# Learned estimates of DFT results for real and hypothetical materials (not first-principles results)

Calculations on tetragonal Ba3BiO5(1 1 0) in No. 83 with an ML model of the study of adsorption in HSE06 (starting from r2SCAN+rVV10's structures) yield an adsorption energy of CO by HSE06 of -0.66 eV.

Calculations on tetragonal Ba7Cd3Sn2Sb12(1 0 1) in No. 139 with ML-RPBE yield an adsorption energy of H by RPBE of -0.06 eV.

Calculations on the (110) surface of Al2GeSe in I-42d with an ML model of the study of adsorption in HSE06 (starting from r2SCAN's structures) yield an adsorption energy of F by HSE06 of -1.26 eV.

With ML-RPBE, we obtain for the (101) surface of YBiO3 in Pnma an adsorption energy of CH3 by RPBE of 1.30 eV.